SrRu5 [No. 191] | ML-r²SCAN | intrinsic resistivity at 300 K 38.9 μΩ cm
NaFeP [No. 129] | ML-PBEsol | intrinsic resistivity at 300 K 45.5 μΩ cm
Sc6RhIn2 [No. 189] | ML-r²SCAN | intrinsic resistivity at 300 K 82 μΩ cm
LiCu4 [No. 87] | ML-r²SCAN | intrinsic resistivity at 300 K 2.91 μΩ cm
Hf2Fe5Co5Si2 [P2221] | ML-PBEsol | intrinsic resistivity at 300 K 56 μΩ cm
CaTiB4 [No. 191] | ML-r²SCAN | intrinsic resistivity at 300 K 12.2 μΩ cm
Ti3GaN [No. 63] | ML-r²SCAN | intrinsic resistivity at 300 K 29.4 μΩ cm
Ta3Pd2Si [No. 227] | ML-r²SCAN | intrinsic resistivity at 300 K 229 μΩ cm